Estimates, from a fitted model

For each compound: ML-estimated melting point [K]; ML-estimated heat of formation [eV/atom]; ML-estimated bulk modulus [GPa]
B2La2O5 | 1864 -3.3 116
CsAl2 (space group Imma) | 861 -0.07 27.5
Al3Hf5 | 1997 -0.37 117
Bi3Ca | 810 -0.47 43.8
C3Si2Zr5 | 2616 -1.0 169
As2Sb3 | 847 -0.05 43.9
Ce6Zn23 | 1211 -0.33 67
Pb0.8Ir0.2O1.968 (space group P4_2/mnm, no. 136) | 1224 -1.0 124